Estimated by a model fitted to DFT

[surrogate hybrid DFT (HSE06)] diamond-cubic Ge (space group Fd-3m), Ag on Ge's site next to interstitial Li: E_b for Fermi level at the valence band maximum (energy released on pairing) = 0.4 eV
[ML-estimated hybrid DFT (HSE06)] alpha-quartz SiO₂ (space group P3₂21, no. 154), Sr substituting for Si paired with Zr substituting for Si (remark: shallow levels aren't counted): (2−/−) thermodynamic transition level above the valence band edge = 3.59 eV
[ML-DFT (r2SCAN)] La2O3 (space group P-3m1), Ba migration by the vacancy mechanism, hexagonal, on La's site, paired with a vacancy of La, charge -4: migration barrier = 2.03 eV
[ML-hybrid DFT (HSE06)] 4H-SiC, Si antisite on the C site paired with an interstitial Cu atom: E_b for (Si(C)–Cuᵢ)[2+] from Si(C)[+] + Cuᵢ[+] (energy released on pairing) = 0.2 eV
[ML-estimated hybrid DFT (HSE06)] monoclinic HfO2 (space group P21/c), Lu on Hf's site next to Se on O's site (remark: shallow levels aren't counted): (−/+) thermodynamic transition level above the valence band edge = 2.15 eV
[ML-predicted hybrid DFT (HSE06)] wurtzite GaN (space group P6₃mc, no. 186), interstitial C atom paired with an interstitial F atom (remark: shallow levels aren't counted): (−/0) thermodynamic transition level below the conduction band edge = 0.68 eV
[ML-predicted hybrid DFT (HSE06)] wurtzite AlN (space group P6₃mc, no. 186), Mn substituting for Al paired with Ni substituting for Al (remark: shallow levels aren't counted): (0/+) thermodynamic transition level above the valence band edge = 1.24 eV
[ML-predicted hybrid DFT (HSE06)] corundum (Al₂O₃), Be substituting for Al paired with Be substituting for Al: E_b for (Be(Al)–Be(Al))[0] from Be(Al)[0] + Be(Al)[0] (energy released on pairing) = 0.83 eV
[estimated hybrid DFT (HSE06)] alpha-SnO (space group P4/nmm, no. 129), Be substituting for Sn paired with Ga substituting for O (remark: shallow levels aren't counted): (+/2+) thermodynamic transition level below the conduction band edge = 0.3 eV
[surrogate DFT (r2SCAN)] TiC (space group Fm-3m), Ge migration by the vacancy mechanism, rock-salt, on C's site, paired with a vacancy of C: migration barrier = 4.9 eV
[ML-predicted hybrid DFT (HSE06)] tungstenite (WS₂) (space group P6₃/mmc, no. 194), Be substituting for W paired with an interstitial Li atom (remark: shallow levels aren't counted): (−/0) thermodynamic transition level above the valence band edge = 0.01 eV
[ML-estimated hybrid DFT (HSE06)] wurtzite ZnO, migration of the Zr interstitial, charge state +2: migration barrier = 1.16 eV
[estimated hybrid DFT (HSE06)] zinc-blende ZnS, B substituting for Zn paired with Cl substituting for S: E_b for (B(Zn)–Cl(S))[0] from B(Zn)[−] + Cl(S)[+] (energy released on pairing) = 1.15 eV
[ML-DFT (r2SCAN)] β-Si₃N₄, migration of the Mg interstitial, charge state 0: migration barrier = 0.34 eV
[ML-predicted hybrid DFT (HSE06)] β-Ga2O3 (space group C2/m), interstitial Mn next to interstitial O: E_b for (Mnᵢ–Oᵢ)[3+] from Mnᵢ[2+] + Oᵢ[+] (energy released on pairing) = 0.24 eV
[ML-predicted hybrid DFT (HSE06)] zircon-type HfSiO₄, S–vacancy pair moving on the O sublattice, charge state -2: migration barrier = 4.54 eV